Machine-learning estimates, not calculations

Task: estimate the ML-predicted HSE06 result for the O–Lu complex ($\mathrm{O_{i}}$–$\mathrm{Lu_{Hf}}$) in orthorhombic hafnium oxide [No. 29].
Answer: pairing energy (positive means attraction) for neutral pair from neutral constituents 0.74 eV